Task: estimate the ML-r²SCAN with HSE06's shift result for a-Sn0.58Ga0.17Al0.15In0.1O1.79 (remark: a learned potential made the glass; this method failed a lab check).
Answer: estimated Tauc gap 2.55 eV